Learned estimates of DFT results for known or invented materials (not simulated directly):

When the (21-31) surface of Ac6ZrO12 (R-3, #148) is calculated with ML-DFT (r2SCAN), the work function is 5.1 eV. We ran ML-DFT (r2SCAN) on the (01-12) surface of Te2O (P-3m1, #164) and found that its work function is 4.6 eV. When the (311) surface of Y6Cu2Ga (C2/c, #15) is calculated with ML-DFT (PBEsol), the work function is 3.3 eV. We ran ML-DFT (r2SCAN) on the (001) surface of MgRh2B2 (Fddd, #70) and found that its work function is 4.2 eV. When the (110) surface of KSc4N2Te3 (P4/mmm) is calculated with ML-DFT (r2SCAN), the work function is 3.1 eV. When the (10-11) surface of Li2Pd (P6/mmm) is calculated with ML-DFT (r2SCAN), the work function is 3.1 eV. We ran ML-DFT (r2SCAN) on the (100) surface of YHf (Pmma) and found that its work function is 3.3 eV. When the (210) surface of Pd2P (Pnma, #62) is calculated with ML-DFT (r2SCAN), the work function is 5.1 eV.